At the ML-r2SCAN+rVV10 with HSE06 band edges level, P42/n Hf3Ge(100) on R-3c Fe2O3(0001) (remark: this method failed a lab check) shows a ΦBn of 0.9 eV.
At the ML-r2SCAN level, V5Fe4 (P4/nbm) shows a shear elastic modulus of 89 GPa.
According to ML-r2SCAN+rVV10 with HSE06 band edges, a Sb dopant on a Ge site in Cd2BeGeS4 (I-42m) (remark: further charges may be stable) has a (1+/0) level relative to the valence band maximum of 0.9 eV.
According to ML-r2SCAN, ZrZn2 on InAlAs2(001) has an interface energy E_int of 0.1 J/m².
At the ML-r2SCAN with HSE06's shift level, amorphous La65Mg27Si8 oxide (remark: a learned potential made the glass; this method failed a lab check) shows a predicted optical band gap (Tauc) of 5.1 eV.
According to ML-r2SCAN, SbBO3 (R3m) has a predicted E_gap of 4.2 eV.
At the ML-r2SCAN with HSE06 band edges level, a Ta interstitial in PtInTaO6 (P4_2nm) (under the most favorable growth conditions for the defect) (remark: further charges may be stable) shows a formation energy with the Fermi level at midgap of 4.9 eV.
At the ML-r2SCAN+rVV10 level, C6H4CuI6O4 (C2/m) shows a shear elastic modulus of 6 GPa.
At the ML-HSE06 + spin-orbit coupling level, the junction between GaAsP (P fraction 0.0625) and MgSSe (Se fraction 0.75), coherently strained to (001)-oriented GaAs (remark: this method failed a lab check) shows a CBO (second layer relative to the first layer) of 0.4 eV.
According to ML-r2SCAN+rVV10, a cubic Ni3Si(100)/monoclinic ZrO2(110) stack (remark: this method failed a lab check) has a work of separation (WoS) of 1.9 J/m².
According to ML-r2SCAN, a neutral missing O atom in La2Ti2O7 (Fd-3m) (μ_O at the O-rich limit) has a formation enthalpy of 5.7 eV.
At the ML-r2SCAN+rVV10 with HSE06 band edges level, monolayer ZrS3 in contact with Td-WTe2 (remark: this method failed a lab check) shows a ΦBn of 0.2 eV.
At the ML-r2SCAN level, Fe0.78B0.11Y0.11 amorphous alloy (remark: a learned potential made the glass; the modulus is about 15% above a fully relaxed glass's) shows a Young's modulus of elasticity of 115 GPa.
At the ML-PBE0 level, CsPbGdF6 (I4mm) (remark: without LO-TO splitting) shows an ω_max(Γ) of 417 cm⁻¹.
At the ML model of a learned potential level, amorphous As24Si34Se42 shows a dens. of 3.4 g/cc.
At the ML model of a learned potential level, a-Al0.9Mg0.08Si0.02Ox shows a dens. of 2.9 g/cc.
According to ML-r2SCAN+rVV10, the (12-1) surface of Cd2Sn2SbP3 (C2) (from the bulk band edges) has an ionisation energy of 5.0 eV.
According to ML-r2SCAN with HSE06 band edges, a CaAu5 contact to Cd2SeTe(001) (remark: this method failed a lab check) has a ΦBn of -0.2 eV.
According to ML-r2SCAN, the W host with Ta solute at T = 450 K has a free energy of grain boundary segregation of -0.2 eV.
According to ML-r2SCAN+rVV10 with HSE06 band edges, monolayer SnSe2 on Mo(111) (remark: this method failed a lab check) has a ΦBn of 0.3 eV.
According to ML-r2SCAN, the (110) surface of AlGa3Sb4 (F-43m) has an ionisation energy of 4.8 eV.
At the ML-r2SCAN level, HfO2 covered by Nb3Ta (remark: a learned potential made the glass) shows a work per unit area to separate the interface without relaxation of 3.2 J/m².
At the ML-r2SCAN level, the (10-14) surface of Y3MgAg4 (R-3m) shows an E_vac − EF of 3.2 eV.
According to ML-r2SCAN, Cu3NbSe2S2 (Cmm2) has a predicted E_gap of 1.6 eV.